ML-DFT-r2SCAN predicts that Ta0.63La0.23Hf0.14O2.2 glass (remark: a learned potential made the glass) has a static relative permittivity of 19.8.

ML-DFT-r2SCAN gives Si0.69Hf0.21Al0.1O1.95 glass (remark: a learned potential made the glass) a static relative permittivity of 5.85.

ML-DFT-r2SCAN predicts that amorphous N62Al27H11 at 2.869 g/cm³ (remark: a learned potential made the glass) has a static relative permittivity of 9.7.

ML-DFT-r2SCAN gives amorphous In54Hf18Zn18Sn10 oxide (remark: a learned potential made the glass) a static relative permittivity of 16.6.

ML-DFT-r2SCAN gives Ge0.53Zr0.27Al0.2O1.9 glass (remark: a learned potential made the glass) a static relative permittivity of 10.7.

ML-DFT-r2SCAN predicts that Si–N–H glass (17 at.% Si, 21 at.% N and 62 at.% H, mass density 2.210 g cm⁻³) (remark: a learned potential made the glass) has a static relative permittivity of 6.29.

ML-DFT-r2SCAN predicts that amorphous Ta81Lu19 oxide (remark: a learned potential made the glass) has a static relative permittivity of 17.3.

ML-DFT-r2SCAN gives SiAlOxNy glass (Si:Al = 61:39, O:N = 28:72) (remark: a learned potential made the glass) a static relative permittivity of 8.8.

ML-DFT-r2SCAN gives Ge18Sb12Se70 glass (remark: a learned potential made the glass) a static relative permittivity of 11.4.

ML-DFT-r2SCAN predicts that amorphous Ba84H16 at 2.229 g/cm³ (remark: a learned potential made the glass) has a static relative permittivity of 15.2.

ML-DFT-r2SCAN gives Ga0.62Zn0.33In0.05O1.335 glass (remark: a learned potential made the glass) a static relative permittivity of 12.0.

ML-DFT-r2SCAN predicts that amorphous W33Ge34Ga17Al16 oxide (remark: a learned potential made the glass) has a static relative permittivity of 7.43.